{"formula": "Ba3CuFe2O7", "sg": "P4mm", "xc": "ML-r²SCAN+U", "conduction-band effective mass [m0]": 1.59}
{"formula": "cubic ScAuSn (100) covered by monoclinic Ta2O5 (100)", "xc": "ML-r²SCAN+rVV10 with HSE06 band edges", "band offset VBM(Ta2O5) − VBM(ScAuSn) [eV]": -4.65}
{"formula": "Cu2ZnSnSe4", "sg": "#82", "case": "temperature: 300 K", "xc": "ML-r²SCAN", "lattice thermal conductivity κl in the absence of isotopic disorder [W/m·K]": 6.9}
{"formula": "CaMgTa6Nb6O32", "sg": "#8", "xc": "ML-HSE", "high-frequency dielectric constant": 4.34}
{"formula": "amorphous Si52Ca29B13Ti6 oxide", "xc": "ML-r²SCAN with HSE06's shift", "remark": "a learned potential made the glass; this method failed a lab check", "predicted Eg (Tauc) [eV]": 4.72}
{"formula": "NiPt2O6", "sg": "P-31m", "case": "(10-11) surface", "xc": "an ML model of the study of adsorption in HSE06+D4 (starting from r²SCAN's structures)", "adsorption energy E_ads of CO calculated using HSE06 with the D4 dispersion correction [eV]": -1.63}
{"formula": "single-layer WS2 contacted by PdBi2", "xc": "ML-r²SCAN+rVV10", "unrelaxed W_sep [J/m2]": 0.34}
{"formula": "hexagonal WN (10-10)/monoclinic Sr2B2O5 (001)", "xc": "ML-r²SCAN+rVV10 with HSE06 band edges", "remark": "this method failed a lab check", "φBn [eV]": 2.43}
{"formula": "Sr15Si7Sn7O44", "sg": "C2/c", "xc": "ML-r²SCANh", "high-frequency dielectric constant": 3.24}
{"formula": "amorphous Sn62Ni19As19 oxide", "xc": "ML-r²SCAN+rVV10", "remark": "a learned potential made the glass", "E_form [eV/atom]": -1.69}
{"formula": "HgZnSn2As4", "sg": "I-4", "xc": "ML-r²SCAN+rVV10", "predicted electronic band gap [eV]": 0.00}
{"formula": "A15 W", "case": "dilute Cu impurity", "xc": "ML-r²SCAN", "solution enthalpy referenced to the pure solute element [eV]": 1.23}
{"formula": "Ba4Y2TaNbO12", "sg": "#204", "case": "temperature: 300 K", "xc": "ML-r²SCAN", "lattice thermal conductivity κl in the absence of isotopic disorder [W/m·K]": 2.40}
{"formula": "AgMg2GaS4", "sg": "#121", "case": "(001)-oriented surface", "xc": "ML-r²SCAN", "surface energy [J/m2]": 0.81}
{"formula": "a-SiO2/a-HfO2 (oxide layer: 75% Li + 25% Al)", "xc": "ML-r²SCAN", "remark": "a learned potential made the glass; this method failed a lab check; the HfO2 is largely crystalline", "ΔVT [V]": -0.674}
{"formula": "CaTi3Bi4", "sg": "#69", "case": "(111)-oriented surface", "xc": "ML-r²SCAN+rVV10", "work function Φ [eV]": 3.99}